Values estimated by a neural network for possibly hypothetical materials (not simulated directly):

With ML-r²SCAN, we obtain for rhombohedral CsNaGa2H8 (R-3, No. 148) a predicted band gap of 5.54 eV.
Calculations on the (001) surface of orthorhombic Rh2RuTe6 (Pnma, No. 62) with ML-RPBE yield a RPBE-calculated adsorption energy E_ads for CO of -0.98 eV.
Calculations on the (10-17) surface of rhombohedral TiMnC (R-3m, No. 166) with ML-r²SCAN yield a work function Φ of 3.99 eV.
Calculations on CaSi2O5 (P21/c) with ML-r2SCAN+rVV10 (remark: without LO-TO splitting) yield a highest-frequency Γ mode without LO–TO splitting of 1148 cm^-1.
Calculations on tetragonal PdPtGe (P4/nmm, No. 129) with ML-r²SCAN yield a shear modulus of elasticity of 49.0 GPa.
Calculations on Pt(001) on WO3(010) (monoclinic tungsten trioxide structure) with ML-r2SCAN+rVV10 with HSE06 band edges yield an electron barrier height of 0.14 eV.
With ML-r²SCAN, we obtain for the (101) surface of monoclinic Cs4Tl2Zr2O7 (P21/c, No. 14) an ionization potential (IP) of 3.70 eV.
Calculations on AlAs0.875P0.125/In0.6875Ga0.3125As0.25P0.75 on In0.9375Ga0.0625As(001) with ML-HSE06 + spin-orbit coupling (remark: this method failed a lab check) yield a conduction band offset of the second layer with respect to the first layer of -0.35 eV.
Calculations on TlHS2 (I-42d) with ML-HSE06 with spin-orbit coupling where it matters, averaged at 300 K, over all directions yield an average hole effective mass (HSE06) of 0.88 m₀.
Calculations on P on Si's site in Sn3SiO5 (R-3m) with ML-DD-RSH-CAM (remark: further charges may be stable) yield a (0/+) thermodynamic transition level above the valence band edge of 2.48 eV.
With ML-r2SCAN+rVV10, we obtain for glassy (ZrO2)0.758(La2O3)0.242 (remark: a learned potential made the glass) a formation energy of -3.73 eV atom⁻¹.
With ML-r2SCAN+rVV10 with HSE06 band edges, we obtain for tetragonal Pb2ZrTiO6(110) [perovskite (100)] on orthorhombic KAuO2(001) a valence band offset of the film with respect to the substrate of 0.35 eV.
Calculations on monoclinic Na2CaHfTe4 (P2/m, No. 10) with ML-r2SCAN+rVV10 yield a shear modulus of elasticity of 21.7 GPa.
With ML-r2SCAN with hybrid band edges, we obtain for amorphous Be0.8Zr0.2O1.2 on 4H-SiC (remark: a learned potential made the glass; this method failed a lab check) a ΔEc (insulator relative to the semiconductor) of 1.31 eV.
With ML-r2SCAN with HSE06 band edges, we obtain for N vacancy in YMg2NbN4 (Pmn21) (remark: further charges may be stable) a (0/+) thermodynamic transition level above the valence band edge of 2.96 eV.
Calculations on a neutral missing tantalum atom in monoclinic Ta2O5 (C2/c, No. 15) (Ta-rich) with ML-r²SCAN yield a ΔEf of 15.23 eV.